Neural-network predictions (not first-principles results)

compound, theory, free energy change per solute atom on segregation from the bulk to grain boundaries [eV]
Zr in Ag at 600 K, ML-r2SCAN, -0.14